Machine-learning estimates, not calculations

{"compound": "θ-Al2O3", "system": "Se on O's site next to a vacancy of Al", "method": "ML-estimated HSE06", "remark": "shallow levels aren't counted", "-1/-2 level, VBM-referenced [eV]": 3.45}